Surrogate-model predictions

| Compound | Theory | Remark | Work of separation [J/m²] |
|---|---|---|---|
| cubic YPd$_{3}$(110)/hexagonal Ti$_{2}$AlC(0001) interface | ML-r2SCAN+rVV10 | - | 4.3 |
| hexagonal BaAgSb(10$\bar{1}$0)/trigonal SrMg$_{2}$N$_{2}$(10$\bar{1}$1) interface | ML-r2SCAN+rVV10 | - | 0.6 |
| P63/mmc Hf(0001) on R-3m CaCN2(01-12) | ML-r2SCAN+rVV10 | this method failed a lab check: work of separation | 1.4 |
| cubic SrTiO$_{3}$(110)/cubic SiC$_{2}$N$_{4}$(110) interface | ML-r2SCAN+rVV10 | - | 1 |